Surrogate-model predictions

Formula & Theory & Remark & Result \\
\hline
Pbcn V$_{2}$C (010)/Pnma NiSi (011) junction & estimated r²SCAN+rVV10 & - & work of separation per unit area 4 J/m2 \\
Pm-3m Sr3SnO(100) on I4/mcm W2B(101) & estimated r²SCAN+rVV10 & - & work of separation per unit area 2.2 J/m2 \\
Pm$\bar{3}$m SrHg (100)/Fm$\bar{3}$m ZrN (100) junction & estimated r²SCAN+rVV10 & - & work of separation per unit area 1.3 J/m2 \\
Cmcm CaAg (001)/R$\bar{3}$m KNdS$_{2}$ (0001) junction & estimated r²SCAN+rVV10 & this method failed a lab check: work of separation & work of separation per unit area 0.4 J/m2 \\
Pm-3m TiTc(111) on R-3m CaCN2(01-12) & estimated r²SCAN+rVV10 & this method failed a lab check: work of separation & work of separation per unit area 1.3 J/m2 \\
P4/mbm V3B2(110) on P63/mmc WSe2(0001) & estimated r²SCAN+rVV10 & this method failed a lab check: work of separation & work of separation per unit area 1.8 J/m2 \\
Pm$\bar{3}$n Mo$_{3}$Si (111)/Fm$\bar{3}$m PrH$_{2}$ (111) junction & estimated r²SCAN+rVV10 & - & work of separation per unit area 3 J/m2 \\
P42/mnm RuO2(110) on P-3m1 Ag2F(10-10) & estimated r²SCAN+rVV10 & - & work of separation per unit area 1.2 J/m2 \\
Fm$\bar{3}$m Cu (111)/Fd$\bar{3}$m LuRh$_{2}$ (100) junction & estimated r²SCAN+rVV10 & - & work of separation per unit area 3.3 J/m2 \\
P42/mnm MoO2(100) on Pm-3n Mo3Si(110) & estimated r²SCAN+rVV10 & - & work of separation per unit area 3 J/m2 \\
P$\bar{3}$m1 Ag$_{2}$F (10$\bar{1}$0)/I4/mcm Co$_{2}$B (110) junction & estimated r²SCAN+rVV10 & - & work of separation per unit area 2.4 J/m2 \\
P2$_{1}$/m Nb$_{2}$Se$_{3}$ (10$\bar{1}$)/F$\bar{4}$3m BAs (110) junction & estimated r²SCAN+rVV10 & this method failed a lab check: work of separation & work of separation per unit area 0.7 J/m2 \\
Fm$\bar{3}$m Rb$_{2}$S (111)/R$\bar{3}$c RhF$_{3}$ (01$\bar{1}$2) junction & estimated r²SCAN+rVV10 & - & work of separation per unit area 1 J/m2 \\
P$\bar{6}$m2 MoP (10$\bar{1}$0)/P2$_{1}$/c La$_{2}$SiO$_{5}$ (100) junction & estimated r²SCAN+rVV10 & this method failed a lab check: work of separation & work of separation per unit area 1 J/m2 \\
Pm-3m NdCd(110) on F-43m ScPdSb(110) & estimated r²SCAN+rVV10 & this method failed a lab check: work of separation & work of separation per unit area 2 J/m2 \\
Pnma YCuS$_{2}$ (001)/I4/mcm TlInSe$_{2}$ (100) junction & estimated r²SCAN+rVV10 & - & work of separation per unit area 0.3 J/m2 \\
Pm$\bar{3}$m Sc$_{3}$InN (100)/P4$_{2}$/mnm RuO$_{2}$ (101) junction & estimated r²SCAN+rVV10 & - & work of separation per unit area 4.6 J/m2 \\
Fe (110)–Zr-terminated orthorhombic perovskite-structured SrZrO$_{3}$ (010) interface & estimated r²SCAN+rVV10 & this method failed a lab check: a work of adhesion's change between two substrates & interface separation energy 1.7 J/m2 \\
Pm$\bar{3}$m BaNbO$_{3}$ (111)/P6$_{3}$/mmc Hf (0001) junction & estimated r²SCAN+rVV10 & - & work of separation per unit area 2.7 J/m2 \\
Fm$\bar{3}$m InTe (111)/R$\bar{3}$m Th$_{3}$N$_{4}$ (0001) junction & estimated r²SCAN+rVV10 & this method failed a lab check: work of separation & work of separation per unit area 0.7 J/m2 \\
Au (111)–orthorhombic perovskite-structured LaInO$_{3}$ (100) interface & estimated r²SCAN+rVV10 & this method failed a lab check: a work of adhesion's change between two substrates & interface separation energy 0.9 J/m2 \\
P6$_{3}$/mmc GaS (0001)/R$\bar{3}$m BaSiF$_{6}$ (11$\bar{2}$0) junction & estimated r²SCAN+rVV10 & - & work of separation per unit area 0.2 J/m2 \\
Pnma ZrGe(001) on Pnnm Zr2Se(100) & estimated r²SCAN+rVV10 & - & work of separation per unit area 1.7 J/m2 \\
Pm-3m RuAl(100) on F-43m ZnS(100) & estimated r²SCAN+rVV10 & this method failed a lab check: work of separation & work of separation per unit area 2.7 J/m2 \\
P$\bar{6}$2m Pd$_{2}$Si (11$\bar{2}$1)/I4/mmm TiAl$_{3}$ (101) junction & estimated r²SCAN+rVV10 & - & work of separation per unit area 3.6 J/m2 \\
P4/nmm ZrSiSe (001)/Pnma SrCO$_{3}$ (101) junction & estimated r²SCAN+rVV10 & this method failed a lab check: work of separation & work of separation per unit area 0.3 J/m2 \\
P$\bar{4}$2$_{1}$m BaS$_{3}$ (001)/P$\bar{3}$m1 Nd$_{2}$O$_{2}$Se (0001) junction & estimated r²SCAN+rVV10 & - & work of separation per unit area 0.6 J/m2 \\
P6/mmm YCu5(0001) on R-3 YI3(0001) & estimated r²SCAN+rVV10 & this method failed a lab check: work of separation & work of separation per unit area 0.3 J/m2 \\
Fm$\bar{3}$m RbBr (100)/P4$_{2}$/mnm MgSb$_{2}$O$_{6}$ (001) junction & estimated r²SCAN+rVV10 & - & work of separation per unit area 0.8 J/m2 \\
Fm$\bar{3}$m CoSi$_{2}$ (111)/Pm$\bar{3}$m VTc (111) junction & estimated r²SCAN+rVV10 & - & work of separation per unit area 4.2 J/m2 \\
Fm-3m K2PtCl6(100) on R-3m B(01-12) & estimated r²SCAN+rVV10 & - & work of separation per unit area 1.1 J/m2 \\
Pnnm RuP$_{2}$ (010)/Cmcm Ca$_{3}$VN$_{3}$ (010) junction & estimated r²SCAN+rVV10 & - & work of separation per unit area 1.2 J/m2 \\